Estimates, from a fitted model

Columns: ML-estimated conductivity effective mass of electrons [m₀]; ML-estimated coefficient of thermal conductivity [W/(m K)]; ML-estimated bulk modulus B [GPa]; ML-estimated Debye temperature [K]; ML-estimated linear expansion coefficient [10⁻⁶/K]
CdGa$_{0.4}$In$_{1.6}$S$_4$ = 0.167, 2.33, 75, 252, 9.0
Al$_3$Ho$_3$O$_{12}$Sm$_2$ = 0.80, 3.09, 171, 504, 8.2
Eu$_6$InAgSe$_{11}$ = 0.491, 0.93, 60, 195, 12.3
Pb$_{0.6}$Sn$_{0.4}$Se = 0.055, 1.28, 52, 183, 20.2
CuBSe$_2$ = 0.429, 5.7, 99, 339, 9.0
Ca0.087Cd1.363In1.1Sn0.45O4 = 0.209, 3.51, 159, 371, 9.7
CrGaTe$_3$ = 1.17, 1.67, 31.7, 195, 11.5
AlGa$_4$Sb$_5$ = 0.054, 13.2, 57, 275, 6.3
Ag$_3$Se$_2$Br$_{11}$ = 1.12, 0.386, 16.3, 128, 31.5